Compound	Symmetry	Case	Functional	Remark	Result
tetragonal Mn5Ru4Si4	No. 87	neutral vacant Ru site (Va_Ru), Ru-rich chemical potentials	ML-DFT-r2SCAN	-	energy of formation 1.57 eV
monoclinic GaTe(20-1)	No. 12	from the bulk band edges	ML-DFT-HSE06	-	ionization energy 5.09 eV
cubic CoYMgGa	No. 216	-	ML-DFT-HSE06	-	predicted band gap 0.00 eV
monolayer α-In2Se3 (octahedral In down) supported on VN(100)	-	-	ML-r2SCAN+rVV10 with HSE06 band edges	this method failed a lab check	n-type Schottky barrier height -0.50 eV
YAg(110)/GaGeTe(0001) stack	-	-	ML-r2SCAN+rVV10 with HSE06 band edges	this method failed a lab check	n-type Schottky barrier height 0.46 eV
monoclinic KB3O3(OH)4	No. 15	-	ML-DFT-r2SCAN	-	hole effective mass mh* 15.7 mₑ
tetragonal Rb4TlF5	No. 87	-	ML-DFT-r2SCAN	-	conduction-band effective mass 0.98 mₑ
orthorhombic Ta2O3F3	No. 59	-	ML-DFT-HSE06	-	predicted band gap 0.05 eV